Estimates for ideal, clean interfaces

Compound  Functional  Remark  Work of separation [J/m²]
Ba(110) on Pd2Si(10−11) (Fe2P structure)  surrogate r2SCAN+rVV10  this method has passed no lab check, and failed one on pairs that react  2.24
R32 Ni₃S₂ (011̄2)/Im3̄m Ta (110) stack  surrogate r2SCAN+rVV10  -  4.05
NiAl(110) on Sr-ended SrSnO3(010) (orthorhombic perovskite structure)  surrogate r2SCAN+rVV10  this method failed a lab check: a work of adhesion's change between two substrates  1.13
Na (110) in contact with Nb-terminated NbB₂ (0001) (aluminium diboride type)  surrogate r2SCAN+rVV10  this method has passed no lab check, and failed one on pairs that react  1.34
R3m NiS(02-21) on Im-3m Nb(100)  surrogate r2SCAN+rVV10  -  4.01
Fm3̄m TaC (100)/Cmcm BaPd (111) stack  surrogate r2SCAN+rVV10  -  1.44
Pnma IrGe (011)/R3̄m Sr₃P₂O₈ (011̄2) stack  surrogate r2SCAN+rVV10  this method failed a lab check: work of separation  1.07
Immm Sr₂PdO₃ (001)/Fm3̄m ZrO₂ (110) stack  surrogate r2SCAN+rVV10  -  1.79
P6₃mc GaN (101̄0)/Pm3̄m SrMnO₃ (111) stack  surrogate r2SCAN+rVV10  -  2.23
Pm3̄m FeRh (100)/Pm3̄m YPt₃ (100) stack  surrogate r2SCAN+rVV10  -  6.29
Pm3̄m FeCo (110)/Pmn2₁ TaIrTe₄ (001) stack  surrogate r2SCAN+rVV10  -  1.44
Pm3̄m ScAl₃ (110)/P2₁2₁2₁ KAs (010) stack  surrogate r2SCAN+rVV10  this method failed a lab check: work of separation  0.74